About these data: all values are estimated by a machine-learned model of the named method and are neither calculated nor measured. Some random noise has been added.

The overall cluster binding energy (all species neutral, positive when more stable than the fully separated parts) obtained with ML-predicted HSE for the SbTe2V cluster in diamond cubic Si (Fd-3m) is 7.4 eV.
Within ML-predicted HSE, the interstitial-to-cluster binding energy for an extra Pt atom between lattice sites attached to a complex of one vacancy and two N on adjoining lattice sites in diamond-cubic Ge (Fd-3m) (remark: all defects neutral) comes to about 2.9 eV.
The ML-predicted HSE functional places the pairing energy (neutral defects, > 0 is attractive) for Cu at an interstitial site paired with W at an interstitial site in germanium (Ge) at 0.75 eV.
The ML-predicted HSE number for the association energy (neutral defects, positive = bound) of Pt at a substitutional site paired with an interstitial Cu atom in germanium (Ge) is about 1.57 eV.
